Predictions of a model fitted to DFT for known or invented materials (not simulated directly):

formula, space group, case, functional, result
C7 N2 Zr9(2-1-12) surface, #162, -, an ML model of the study of adsorption in HSE06+D4 (starting from r²SCAN's structures), hydrogen adsorption energy E_ads at the HSE06-D4 level -0.6 eV
Ti3VRh2, P4/mmm, (101) surface, ML-RPBE, H adsorption energy (RPBE) -0.8 eV
MgCd3, P63/mmc, (10-11) surface, ML-RPBE, H adsorption energy (RPBE) 0.4 eV
Ca2Cd7Te6S3, Amm2, (122) surface, ML-RPBE, N adsorption energy (RPBE) 1.9 eV
Bi2 La5 Ru1(001) surface, #62, -, ML-RPBE, OH adsorption energy (RPBE) -2.2 eV
Y4Sc2TlAg2Pd3, Pm, (100) surface, ML-r²SCAN, r2SCAN-calculated adsorption energy E_ads for OOH 1.2 eV
Co28 Fe1 Hf1 Ni2(10-2) surface, #10, -, an ML model of the study of adsorption in HSE06 (starting from r²SCAN's structures), ΔE_S* (HSE06) -2.4 eV
PaV31C31H, C2/m, (021) surface, ML-RPBE, O adsorption energy (RPBE) -0.2 eV
Ba2 Ca3 Sr2(121) surface, #2, -, ML-RPBE, N adsorption energy (RPBE) -1.2 eV
B4 Co16 Dy3 Ti1(001) surface, #47, -, ML-RPBE, N adsorption energy (RPBE) -1.3 eV
C3 Co2 Tb4(21-1) surface, #10, -, an ML model of the study of adsorption in HSE06+D4 (starting from r²SCAN's structures), hydrogen adsorption energy E_ads at the HSE06-D4 level -1.2 eV
C1 Ge1 Zr2(10-10) surface, #194, -, ML-RPBE, CO adsorption energy (RPBE) -1.0 eV
SrPt3In3, Pmmn, (101) surface, ML-RPBE, OH adsorption energy (RPBE) -0.6 eV
Cr1 Na1 O6 Re1(111) surface, #38, -, ML-r²SCAN, r2SCAN-calculated adsorption energy E_ads for H2O -0.9 eV
Ge2 Mn1 Zr1(103) surface, #71, -, ML-RPBE, N adsorption energy (RPBE) -0.7 eV
P1 Pd4 Sb1(100) surface, #22, -, ML-RPBE, OH adsorption energy (RPBE) 0.2 eV
Au8 Co1(301) surface, #139, -, ML-RPBE, H adsorption energy (RPBE) 0.1 eV
NiZr3, Pm-3m, (111) surface, ML-RPBE, CH3 adsorption energy (RPBE) 0.0 eV
Al2 Pd1(111) surface, #225, -, ML-RPBE, COOH adsorption energy (RPBE) -0.8 eV
Cu1 Ir3(001) surface, #63, -, an ML model of the study of adsorption in HSE06+D4 (starting from r²SCAN's structures), oxygen adsorption energy E_ads at the HSE06-D4 level 0.4 eV
Y2ThC2, P-3m1, (10-10) surface, an ML model of the study of adsorption in HSE06 (starting from r²SCAN's structures), E_ads of OH (HSE06) -2.7 eV
Pd3 Y1 Zn9(312) surface, #8, -, an ML model of the study of adsorption in HSE06+D4 (starting from r²SCAN's structures), hydrogen adsorption energy E_ads at the HSE06-D4 level -0.4 eV
H4 S2 Ti5(001) surface, #82, -, an ML model of the study of adsorption in HSE06 (starting from r²SCAN's structures), ΔE_O* (HSE06) -2.4 eV
Au1 Nb1 Ni1(210) surface, #62, -, an ML model of the study of adsorption in HSE06+D4 (starting from r²SCAN's structures), sulfur adsorption energy E_ads at the HSE06-D4 level -2.6 eV
Ca2Zn2Nb2P3, I-4m2, (116) surface, ML-RPBE, CO adsorption energy (RPBE) -1.8 eV
Ni4 Y1 Zr1(100) surface, #216, -, ML-r²SCAN, r²SCAN adsorption energy of O -2.6 eV
Cu1 S1(010) surface, #63, -, an ML model of the study of adsorption in HSE06 (starting from r²SCAN's structures), E_ads of CO (HSE06) -0.4 eV
Al4 Fe3 Hf1(104) surface, #123, -, ML-RPBE, O adsorption energy (RPBE) -1.7 eV
Cu3 Mn1 S4(001) surface, #121, -, ML-RPBE, H adsorption energy (RPBE) -0.1 eV
Mo3 N1 Nb1(001) surface, #129, -, an ML model of the study of adsorption in HSE06+D4 (starting from r²SCAN's structures), hydrogen adsorption energy E_ads at the HSE06-D4 level -0.1 eV
B5 Ge1 Si1(010) surface, #8, -, ML-r²SCAN, r²SCAN adsorption energy of Cl -2.0 eV
Na1 S2 Sb1(10-14) surface, #166, -, ML-RPBE, COOH adsorption energy (RPBE) 0.5 eV